Surrogate-model predictions

We ran ML-predicted HSE06 on In on Hf's site next to interstitial N in m-HfO2 and found that its binding energy (Fermi level at the conduction band's bottom) is -0.42 eV.

When interstitial Nb diffusion in Al2O3 (space group C2/m) (θ-phase, charge +3) is calculated with ML-estimated r2SCAN, the migration barrier is 1.59 eV.